Estimated by a model fitted to DFT

1. cubic RhSi(111) on orthorhombic InGaN2(010) [wurtzite (10-10)]: ML-predicted r2SCAN+rVV10 (remark: this method failed a lab check: work of separation) work of separation W_sep 3.03 J m⁻²